# Properties predicted by machine learning for real and hypothetical materials (not first-principles results)

Within ML-r2SCAN meta-GGA, a film of crystalline Ba<sub>3</sub>RuN<sub>4</sub> on a-ZrO<sub>2</sub>, with 4.5 interfacial O atoms per nm² (remark: a learned potential made the glass; this method failed a lab check) is found to have an eWF of 3.9 eV.

a film of crystalline Ta<sub>3</sub>Be on a-HfO<sub>2</sub> was studied in ML-r2SCAN meta-GGA (remark: a learned potential made the glass; this method failed a lab check), where its eWF equals 3.7 eV.

Within ML-r2SCAN meta-GGA, a film of Al<sub>3</sub>Pd on a-HfO<sub>2</sub>, with 7 interfacial O atoms per nm² (remark: a learned potential made the glass; this method failed a lab check) is found to have an eWF of 3.5 eV.

Within ML-r2SCAN meta-GGA, a film of crystalline Sr<sub>3</sub>V on a-Al<sub>2</sub>O<sub>3</sub>, with 4.5 interfacial O atoms per nm² (remark: a learned potential made the glass; this method failed a lab check) is found to have an eWF of 3.1 eV.

Within ML-r2SCAN meta-GGA, a film of Nb<sub>3</sub>Ba on a-HfO<sub>2</sub> (remark: a learned potential made the glass; this method failed a lab check) is found to have an eWF of 3.3 eV.

a film of W<sub>3</sub>Bi on a-SiO<sub>2</sub> was studied in ML-r2SCAN meta-GGA (remark: a learned potential made the glass; this method failed a lab check), where its eWF equals 4.1 eV.

Within ML-r2SCAN meta-GGA, a film of crystalline HfMoC<sub>2</sub> on a-HfO<sub>2</sub>, with 7 interfacial O atoms per nm² (remark: a learned potential made the glass; this method failed a lab check) is found to have an eWF of 4.1 eV.

Within ML-r2SCAN meta-GGA, a film of Ca<sub>3</sub>Hf on a-ZrO<sub>2</sub>, with 7 interfacial O atoms per nm² (remark: a learned potential made the glass; this method failed a lab check) is found to have an eWF of 3.5 eV.

a film of Ta<sub>3</sub>Sr on a-ZrO<sub>2</sub>, with 4.5 interfacial O atoms per nm² was studied in ML-r2SCAN meta-GGA (remark: a learned potential made the glass; this method failed a lab check), where its eWF equals 3.5 eV.

Within ML-r2SCAN meta-GGA, V3Mo on amorphous Al2O3 (remark: a learned potential made the glass; this method failed a lab check) is found to have an eWF of 3.9 eV.

a film of CaAu on a-ZrO<sub>2</sub> was studied in ML-r2SCAN meta-GGA (remark: a learned potential made the glass; this method failed a lab check), where its eWF equals 3.6 eV.

Within ML-r2SCAN meta-GGA, a film of Ag<sub>3</sub>Zn on a-HfO<sub>2</sub> (remark: a learned potential made the glass; this method failed a lab check) is found to have an eWF of 3.9 eV.

a film of Nb<sub>3</sub>Zr on a-HfO<sub>2</sub> was studied in ML-r2SCAN meta-GGA (remark: a learned potential made the glass; this method failed a lab check), where its eWF equals 3.6 eV.

a film of largely disordered WY on a-ZrO<sub>2</sub>, with 7 interfacial O atoms per nm² was studied in ML-r2SCAN meta-GGA (remark: a learned potential made the glass; this method failed a lab check), where its eWF equals 3.5 eV.

a film of VTi on a-HfO<sub>2</sub> was studied in ML-r2SCAN meta-GGA (remark: a learned potential made the glass; this method failed a lab check), where its eWF equals 3.6 eV.

Within ML-r2SCAN meta-GGA, a film of crystalline V<sub>3</sub>ScN<sub>4</sub> on a-ZrO<sub>2</sub>, with 7 interfacial O atoms per nm² (remark: a learned potential made the glass; this method failed a lab check) is found to have an eWF of 4.5 eV.

LaPt on amorphous HfO2 was studied in ML-r2SCAN meta-GGA (remark: a learned potential made the glass; this method failed a lab check), where its eWF equals 3.4 eV.

Within ML-r2SCAN meta-GGA, a film of largely disordered LaW on a-ZrO<sub>2</sub>, with 7 interfacial O atoms per nm² (remark: a learned potential made the glass; this method failed a lab check) is found to have an eWF of 3.4 eV.

Within ML-r2SCAN meta-GGA, Ru3Lu on amorphous SiO2 (remark: a learned potential made the glass; this method failed a lab check) is found to have an eWF of 3.7 eV.

a film of Al<sub>3</sub>W on a-HfO<sub>2</sub> was studied in ML-r2SCAN meta-GGA (remark: a learned potential made the glass; this method failed a lab check), where its eWF equals 3.5 eV.

Within ML-r2SCAN meta-GGA, a film of Si<sub>3</sub>Sc on a-SiO<sub>2</sub> (remark: a learned potential made the glass; this method failed a lab check) is found to have an eWF of 3.9 eV.

a film of Re<sub>3</sub>Ta on a-ZrO<sub>2</sub> was studied in ML-r2SCAN meta-GGA (remark: a learned potential made the glass; this method failed a lab check), where its eWF equals 4.1 eV.

Within ML-r2SCAN meta-GGA, a film of crystalline WAlN<sub>2</sub> on a-HfSiO<sub>4</sub>, with 2 interfacial O atoms per nm² (remark: a learned potential made the glass; this method failed a lab check) is found to have an eWF of 4.5 eV.

Within ML-r2SCAN meta-GGA, Sr on amorphous HfSiO4 (remark: a learned potential made the glass; this method failed a lab check) is found to have an eWF of 3.6 eV.